Machine-learning estimates, not calculations

crystal & functional & remark & work of separation [J/m²] \\
\hline
film of hexagonal Be(10$\bar{1}$0) on cubic Cu$_{3}$Au(111) & ML-predicted r²SCAN+rVV10 & - & 3.4 \\
film of cubic CoAl(111) on cubic Cs$_{2}$TeBr$_{6}$(111) & ML-predicted r²SCAN+rVV10 & this method failed a lab check: work of separation & 0.92 \\
film of L12 PaIr$_{3}$(110) on tetragonal Th$_{2}$N$_{2}$Te(103) & ML-predicted r²SCAN+rVV10 & this method failed a lab check: work of separation & 2.51 \\
film of hexagonal Ta$_{2}$AlC(0001) on monoclinic Pt$_{5}$Se$_{4}$(001) & ML-predicted r²SCAN+rVV10 & - & 3.12 \\
film of chalcopyrite-type CuPN$_{2}$(101) on cubic BP(100) & ML-predicted r²SCAN+rVV10 & - & 3.61 \\
film of face-centered cubic Al(100) on NaCl-type KI(100) & ML-predicted r²SCAN+rVV10 & this method failed a lab check: work of separation & 0.27 \\
film of cubic Nb$_{3}$Pt(111) on hexagonal ZnO(10$\bar{1}$0) & ML-predicted r²SCAN+rVV10 & this method failed a lab check: work of separation & 2.59 \\
film of orthorhombic Ti$_{9}$Se$_{2}$(100) on hexagonal TlInS$_{2}$(0001) & ML-predicted r²SCAN+rVV10 & this method failed a lab check: work of separation & 1.59 \\
CuZn(110) on MgB2(10−11) (aluminium diboride structure) & ML-predicted r²SCAN+rVV10 & this method has passed no lab check, and failed one on pairs that react & 2.42 \\
film of tetragonal CdSnAs$_{2}$(110) on matlockite-type PbBrF(001) & ML-predicted r²SCAN+rVV10 & - & 0.29 \\
film of tetragonal SrS$_{2}$(112) on monoclinic Zn$_{2}$V$_{2}$O$_{7}$(110) & ML-predicted r²SCAN+rVV10 & - & 0.97 \\
film of L12-ordered CuAu$_{3}$(100) on cubic VN(100) & ML-predicted r²SCAN+rVV10 & - & 1.88 \\
Fm-3m Cu(111) on Pm-3m Cu3Au(100) & ML-predicted r²SCAN+rVV10 & - & 3.48 \\
film of face-centered cubic Pt(110) on rock-salt ThGe(100) & ML-predicted r²SCAN+rVV10 & - & 4.17 \\
La(111)/MoO$_{2}$(100) (tugarinovite structure) interface & ML-predicted r²SCAN+rVV10 & this method has passed no lab check, and failed one on pairs that react & 2.57 \\
film of orthorhombic BaAg$_{2}$(011) on orthorhombic LaOS(110) & ML-predicted r²SCAN+rVV10 & this method failed a lab check: work of separation & 1.84 \\
film of orthorhombic Ag$_{3}$Sn(100) on hexagonal CaIn$_{2}$P$_{2}$(0001) & ML-predicted r²SCAN+rVV10 & this method failed a lab check: work of separation & 1.72 \\
film of cubic ZnTe(110) on cubic NaBr(100) & ML-predicted r²SCAN+rVV10 & - & 0.23 \\
Cr(110)/ScN(001) (rock salt structure) interface & ML-predicted r²SCAN+rVV10 & this method failed its lab check & 2.04 \\
film of antifluorite Be$_{2}$C(111) on orthorhombic PbCl$_{2}$(001) & ML-predicted r²SCAN+rVV10 & - & 0.4 \\
Pa-3 PdAs2(100) on P4/mmm CuAu(101) & ML-predicted r²SCAN+rVV10 & - & 1.83 \\
film of rhombohedral NaInSe$_{2}$(01$\bar{1}$2) on cubic FeSi(110) & ML-predicted r²SCAN+rVV10 & - & 1.06 \\
Tl(0001) on IrO2(110) (rutile structure) & ML-predicted r²SCAN+rVV10 & this method has passed no lab check, and failed one on pairs that react & 1.71 \\
film of orthorhombic MoO$_{3}$(100) on orthorhombic BaPdS$_{2}$(110) & ML-predicted r²SCAN+rVV10 & - & 0.58 \\
P4/nmm Ba2OTe(001) on I-42d SiO2(110) & ML-predicted r²SCAN+rVV10 & - & 1.62 \\
film of zinc-blende AgI(110) on tetragonal MgF$_{2}$(110) & ML-predicted r²SCAN+rVV10 & - & 0.38 \\
Pd(111) on Ti-ended Ti5Si3(0001) (Mn5Si3 structure) & ML-predicted r²SCAN+rVV10 & this method has passed no lab check, and failed one on pairs that react & 4.66 \\
Pm-3m YbHg(100) on Cmce LaOS(110) & ML-predicted r²SCAN+rVV10 & this method failed a lab check: work of separation & 2.73 \\
film of bct In(001) on rhombohedral InF$_{3}$(11$\bar{2}$0) & ML-predicted r²SCAN+rVV10 & this method failed a lab check: work of separation & 0.6 \\
film of ε-Ni$_{3}$N(11$\bar{2}$1) on tetragonal CdAs$_{2}$(100) & ML-predicted r²SCAN+rVV10 & this method failed a lab check: work of separation & 1.93 \\
film of MAX-phase V$_{2}$GaC(0001) on hexagonal GaS(0001) & ML-predicted r²SCAN+rVV10 & this method failed a lab check: work of separation & 1.5 \\
Pnma Ir3Si4(100) on Fm-3m TiN(100) & ML-predicted r²SCAN+rVV10 & - & 1.99 \\